Surrogate-model predictions

[ML-predicted r2SCAN+rVV10] hexagonal VP (10-10) covered by orthorhombic Ta5B6 (010): ideal work of separation (W_sep) = 4.4 J/m²
[ML-predicted r2SCAN+rVV10] Ti (0001) on InTaO4 (−111) (wolframite type) (remark: this method failed a lab check: a work of adhesion's change between two substrates): separation work = 3.6 J/m²
[ML-predicted r2SCAN+rVV10] orthorhombic GeF2 (011) covered by hexagonal NbB2 (10-11) (remark: this method failed a lab check: work of separation): ideal work of separation (W_sep) = 0.8 J/m²
[ML-predicted r2SCAN+rVV10] rhombohedral Pd20Te7 (11-20) covered by hexagonal Ti (0001): ideal work of separation (W_sep) = 4.1 J/m²
[ML-predicted r2SCAN+rVV10] tetragonal CdZnTe2 (100) [zincblende (110)] covered by cubic PbTe (100): ideal work of separation (W_sep) = 0.3 J/m²
[ML-predicted r2SCAN+rVV10] monoclinic Al2O3 (100) covered by orthorhombic ZrGe (010) (remark: this method failed a lab check: work of separation): ideal work of separation (W_sep) = 0.7 J/m²
[ML-predicted r2SCAN+rVV10] trigonal BaMg2Sb2 (0001) covered by TaN (10-10) (P-6m2) (remark: this method failed a lab check: work of separation): ideal work of separation (W_sep) = 0.8 J/m²
[ML-predicted r2SCAN+rVV10] I4/mmm Gd2BiO2(001) on Cmmm BiTi8O7(010): ideal work of separation (W_sep) = 2.8 J/m²
[ML-predicted r2SCAN+rVV10] cubic LaCd (100) covered by cubic ZrRu (111): ideal work of separation (W_sep) = 3.7 J/m²
[ML-predicted r2SCAN+rVV10] cubic Mo (100) covered by hexagonal Tc (10-10): ideal work of separation (W_sep) = 5 J/m²
[ML-predicted r2SCAN+rVV10] rhombohedral RbSmO2 (0001) covered by hexagonal Be (0001) (remark: this method failed a lab check: work of separation): ideal work of separation (W_sep) = 0.5 J/m²
[ML-predicted r2SCAN+rVV10] Pm-3n Mo3Ge(110) on P63/mmc AgCoO2(0001) (remark: this method failed a lab check: work of separation): ideal work of separation (W_sep) = 3.1 J/m²